None of the values below was calculated or measured; each is a machine-learned estimate of what the named method would yield. Some random noise has been added.

The ML-estimated HSE06 data give the binding energy (neutral pair relative to its separate neutral parts, positive if bound) for a pair of adjacent defects in SiGe, ordered as zinc blende (the real alloy is random) comprising Y at a site normally held by Ge and one H atom in place of a host Ge atom as 2.8 eV.
Note that the ML-estimated HSE06 defect-pair binding energy for interstitial Ni paired with interstitial Cl at nearest-neighbour distance in silicon (remark: all defects neutral) is 0.41 eV.
Here the pair stabilization energy (energy saved by combining two neutral defects into a neutral complex) for a defect pair in SiGe, ordered as zinc blende (the real alloy is random) with a single Fe atom replacing Ge next to the Cr_Si substitutional defect is given by ML-estimated HSE06 as 1.5 eV.
ML-estimated HSE06 predicts the pairing energy (isolated neutral defects minus neutral pair, positive if bound) for the nearest-neighbour configuration of P substituting for Ge and the Be_Si substitutional defect in SiGe, ordered as zinc blende (the real alloy is random) to be about 2.20 eV.
Going by ML-estimated HSE06, the neutral-state binding energy for one Ru atom in an interstitial position next to a single F atom replacing Si in Si should be about 2.7 eV.
The value we adopt for the ML-estimated HSE06 pairing energy (isolated neutral defects minus neutral pair, positive if bound) of the nearest-neighbour configuration of O at a site normally held by Ge and interstitial Mn in SiGe, ordered as zinc blende (the real alloy is random) is 2.2 eV.
ML-estimated HSE06 pair dissociation energy (energy needed to split the neutral pair into isolated neutral defects) for a substitutional In atom and Re at a site normally held by Si in adjacent positions in the Si (Fd-3m) lattice: 0.0 eV.
Note on a single Zn atom replacing Si in the first coordination shell of one Y atom in place of a host Ge atom in SiGe: binding energy (separated minus paired, all defects neutral) with ML-estimated HSE06 is about 1.7 eV.
System: a pair of adjacent defects in silicon comprising one Cr atom in an interstitial position and the Li_i defect; functional: ML-estimated HSE06; pair dissociation energy (energy needed to split the neutral pair into isolated neutral defects): 0.7 eV.
When Zn on the Ge sublattice in the first coordination shell of Mg on the Ge sublattice in SiGe, ordered as zinc blende (the real alloy is random) (remark: all defects neutral) is treated with ML-estimated HSE06, the defect-pair binding energy is 0.9 eV.
Entry for the complex formed when one B atom in an interstitial position joins the SV cluster in germanium (remark: all defects neutral): ML-estimated HSE06 incremental interstitial binding energy = about 4.1 eV.
ML-estimated HSE06 | the dopant-decorated vacancy Bi2V in Ge (Fd-3m) after capturing the W_i defect | sequential binding energy (energy with which the preformed neutral cluster holds one further neutral interstitial) | 2.10 eV
At the ML-estimated HSE06 level, the binding energy (energy released when two neutral defects form a neutral pair) for the Cr_Ge substitutional defect immediately neighbouring substitutional Sn on the Si site in SiGe, ordered as zinc blende (the real alloy is random) is 0.3 eV.
Question: For an extra Cu atom between lattice sites trapped by the AsV complex in silicon, what is the interstitial binding energy (relative to the existing neutral cluster and a distant neutral interstitial, positive if bound) in ML-estimated HSE06? Answer: about 3.8 eV.
The ML-estimated HSE06 result for the interstitial binding energy (relative to the existing neutral cluster and a distant neutral interstitial, positive if bound) of one Au atom in an interstitial position held at the Be3V cluster in germanium is 4.22 eV.
For the vanadium-on-Si substitution directly beside Ta at an interstitial site in SiGe (F-43m), the ML-estimated HSE06 binding energy (neutral pair relative to its separate neutral parts, positive if bound) is 2.05 eV.
Applied to a complex of Cu at a site normally held by Si and a single Li atom replacing Ge at nearest-neighbour separation in SiGe, ordered as zinc blende (the real alloy is random), ML-estimated HSE06 gives the neutral complex binding energy as about 1.5 eV.
